Estimated by a model fitted to DFT

At the estimated HSE06 level, a single Ca atom replacing La immediately neighbouring a single Ge atom replacing La in A-type La2O3 shows a binding energy (positive if they attract) (Ca_La(+1) + Ge_La(+1) → Ca_La–Ge_La(+2)) of 0.57 eV. According to ML-estimated HSE06, the Ge_Zr-Li_Zr complex in zircon-type ZrSiO4 has a complex binding energy for total charge +2 of 0.17 eV. At the surrogate HSE06 level, a complex of a Br atom occupying an O site and a missing O atom in baddeleyite-type HfO2 shows a binding energy (positive if they attract) (Br_O(-1) + v_O(-1) → Br_O–v_O(-2)) of 0.96 eV. According to ML-predicted r2SCAN, vacancy-mediated Co diffusion in SiC in P63mc (4H, on Si's site, paired with a vacancy of Si, charge -1) has a kinetic barrier to long-range diffusion of 3.63 eV. At the surrogate HSE06 level, the Be_Si-Si_N pair in beta-Si3N4 in P63/m shows an association energy for Be_Si(-2) + Si_N(-1) → Be_Si–Si_N(-3) of -0.83 eV. According to estimated HSE06, Cd substituting for In in the first coordination shell of one Nb atom in place of a host Zn atom in crystalline InGaZnO4, with Ga and Zn ordered in rows has a binding energy (positive if they attract) (Cd_In(-1) + Nb_Zn(+3) → Cd_In–Nb_Zn(+2)) of 1.01 eV. At the ML-r2SCAN level, As hopping via vacancies in SnO2 in P42/mnm (rutile, on O's site, paired with a vacancy of O, charge -1) shows a migration barrier of 3.2 eV. At the surrogate r2SCAN level, the interstitial Mn atom carrying total charge 0 in wurtzite AlN shows a migration barrier of 1.19 eV. At the surrogate DFT-HSE06 level, a Li substitutional on Si complexed with a vanadium substitutional on Si in zinc-blende SiGe (ordered arrangement of the alloy atoms) shows an association energy (isolated defects minus complex) for EF at midgap of 0.52 eV. At the surrogate HSE06 level, B on In's site next to Si on In's site in zinc-blende InP shows a binding energy in the neutral charge state of -0.09 eV. According to estimated HSE06, the Hf_Mo-Zn_Mo complex in 2H-MoS2 in P63/mmc has a pair binding energy for a Fermi level at mid-gap of 0.06 eV. At the estimated r2SCAN level, C(Zr) diffusing via V(Zr) [-4] in ZrO2 (tetragonal) shows a migration barrier of 3.11 eV. According to surrogate HSE06, the first-neighbour pair formed by the Te-on-S substitution and a vacant S site in tungstenite (WS2) in P63/mmc (remark: shallow levels aren't counted) has a transition level above valence band (0/-1) of 1 eV. At the ML-estimated HSE06 level, the Li_Al-Sc_Al pair in α-Al2O3 (remark: shallow levels aren't counted) shows a -1/-2 thermodynamic level (from VBM) of 1.62 eV. At the surrogate HSE06 level, the first-neighbour pair formed by Re occupying one Hf site and La at a site normally held by Zr in HfZrO4 in Pc (an ordered alloy) (remark: shallow levels aren't counted) shows a transition level above valence band (-2/-3) of 4.96 eV. According to estimated HSE06, sodium in place of one gallium atom paired with a copper atom at an interstitial site in cubic GaP has a binding energy of the pair in charge state 0 of 0.91 eV. At the surrogate HSE06 level, B on Ga's site next to C on Ga's site in ZB GaAs shows a binding energy (positive if they attract) (Fermi level at the valence band's top) of -0.07 eV. According to surrogate r2SCAN, the +3 state of Au atom at an interstitial site in LiTaO3 in R3c (rhombohedral) has a kinetic barrier to long-range diffusion of 2.01 eV. At the surrogate HSE06 level, the Hf_Ga-Li_i pair in β-Ga2O3 shows a charge-conserving binding energy for Hf_Ga(+1) + Li_i(+1) → Hf_Ga–Li_i(+2) of -0.39 eV. At the ML-predicted HSE06 level, a nearest-neighbor pair of a copper interstitial and interstitial beryllium in wurtzite GaN in P63mc shows a defect-pair binding energy for Be_i(+2) + Cu_i(-1) → Be_i–Cu_i(+1) of 1.92 eV. At the surrogate r2SCAN level, As migration by the vacancy mechanism in ZnS in F-43m (zinc-blende, on S's site, paired with a vacancy of S, charge +1) shows a migration barrier of 1.79 eV. At the estimated HSE06 level, zinc substituting for indium paired with a copper interstitial in bixbyite In2O3 shows a binding energy (positive if they attract) (Fermi level at the conduction band's bottom) of 0.98 eV. At the estimated HSE06 level, Cu on Ti's site next to Sn on Ti's site in rutile TiO2 (remark: shallow levels aren't counted) shows a transition level above valence band (0/-1) of 0.47 eV. At the estimated r2SCAN level, Pd migration by the interstitial mechanism in BN in F-43m (zinc-blende, charge +2) shows a diffusion barrier of 2.11 eV. At the ML-estimated HSE06 level, the O_As-Si_B pair in c-BAs shows a binding energy (Fermi level at mid-gap) of 1.31 eV. At the ML-estimated HSE06 level, one In atom in place of a host Ce atom next to a single F atom replacing O in ceria (CeO2) (remark: shallow levels aren't counted) shows a +1/0 charge-state transition energy above the VBM of 0.54 eV. According to ML-estimated HSE06, the nearest-neighbour pair of the C interstitial and a single Te atom replacing Ge in diamond-cubic Ge in Fd-3m has a binding energy (positive if they attract) (Fermi level at mid-gap) of 0.64 eV. According to surrogate HSE06, one Sr atom in place of a host Hf atom as a nearest neighbour of the Cu_Si substitutional defect in HfSiO4 in I41/amd has a binding energy (positive if they attract) (Fermi level at the conduction band's bottom) of -1.75 eV. At the estimated HSE06 level, Sn substituting for Ge and Sr on the Ge sublattice on neighbouring sites in quartz-type GeO2 shows a reaction energy gain for Sn_Ge(0) + Sr_Ge(-1) → Sn_Ge–Sr_Ge(-1) of 0.26 eV. According to ML-HSE06, the hydrogen interstitial adjacent to the vanadium interstitial in alpha-quartz silica in No. 154 has a binding energy (positive if they attract) (H_i(-1) + vanadium_i(+1) → H_i–vanadium_i(0)) of 2.47 eV. According to surrogate HSE06, Cd on W's site next to interstitial F in bulk 2H-WSe2 (remark: shallow levels aren't counted) has a CBM-referenced depth of ε(-2/-3) of 0.29 eV. At the estimated HSE06 level, a complex of a F_O substitution and an extra, interstitial N atom in wurtzite ZnO (remark: shallow levels aren't counted) shows a transition level below conduction band (+1/0) of 1.65 eV.